Output of a DFT surrogate for real and hypothetical materials:

Task: estimate the ML-r2SCAN+rVV10 result for PdCdCl6 [P-31c].
Answer: ΔHf (incl. SOC) -0.90 eV/atom

Task: estimate the ML-r2SCAN+rVV10 result for Ir3Cd3Pa2Rb5Cl30 [P312].
Answer: net spin moment 0.000 μ_B/atom

Q: What does ML-r2SCAN give for Sc8PSe4S3 [P3]?
A: The interband ε2 at 0.5 eV is 56.

Task: estimate the ML-r2SCAN+rVV10 result for C26H22Br2La2O2 [P-1].
Answer: E(VB) − E(VB−1) 0.142 eV

Task: estimate the ML-r2SCAN result for a neutral B vacancy in Si5B2Sb [I4/mcm] (B-rich).
Answer: ΔM_tot 0.02 μB

Q: What does ML-r2SCAN give for PtIrAl2LuYbCa2 [P2_1/m]?
A: The atomization energy per atom with SOC is 4.44 eV/atom.

Q: What does ML-r2SCAN give for TaY2LaO7 [Cmce]?
A: The ΔE to next CB is 0.07 eV.

Task: estimate the ML-r2SCAN+rVV10 result for rubidium ozonide [P-1].
Answer: estimated band-gap deformation potential dE_g/d ln V 0.63 eV

Task: estimate the ML-r2SCAN with HSE06 band edges result for As on P's site in BaCuSn2P3 [P21/m] (remark: further charges may be stable).
Answer: transition level ε(0/-1) measured down from the CBM 0.01 eV

Q: What does ML-r2SCAN+rVV10 give for Ba7Zr3As2Pt3Se19 [Cc]?
A: The lattice vibrational free energy at 50 K is 22.0 meV per atom.

Q: What does ML-r2SCAN+rVV10 shifted to the HSE06 gap give for Rb2Li2TiSe4 [P42/mcm]?
A: The refractive index perpendicular to the c axis at 589 nm is 2.27.

Q: What does ML-r2SCAN shifted to the HSE06 gap + spin-orbit coupling give for lead scandium antimonate [Fm-3m]?
A: The ideal PCE at 0.5 μm absorber thickness (direct transitions only) is 1.3 %.